Estimates, from a fitted model

# ML-estimated energy gap [electron volts]; ML-estimated enthalpy of formation [eV/atom]; ML-estimated Young's modulus [gigapascals]; ML-estimated room-temperature thermal conductivity [W/(m K)]; ML-estimated average volume per atom [Å³]
Ca3Cr2Si2.9Ge0.1O12, 3.77, -3.1, 240, 5.2, 10.8
yttrium gallium copper selenide Y0.99Ga0.01Cu3Se3, 0.90, -0.9, 71, 1.0, 19.6
Sc0.0101Cd0.9899O, 2.50, -1.4, 127, 6.8, 13.0
Ba2SeO5, 4.18, -2.3, 74, 1.6, 16.7
K2Sr0.04Mn0.96Se2, 2.63, -1.3, 26.5, 1.4, 31
TlP1.5Bi0.5, 0.51, -0.05, 41.1, 2.1, 25
Rb3Pb2Br7, 2.86, -1.5, 17.9, 0.38, 37
zinc manganese telluride Zn0.8Mn0.2Te (space group F-43m, No. 216), 2.26, -0.58, 53, 4.0, 29